Calculated results with some random noise added

## HfO2 (Pca21), vanadium migration by the interstitial mechanism, polar orthorhombic, charge +2, unpaired electrons: 3
approximate r²SCAN results
remark: r2SCAN's barrier changed by +0.32 eV from the smaller supercell to the larger, so it may not be converged in the cell's size
energy barrier for migration along [0 0 1]: 3.04 eV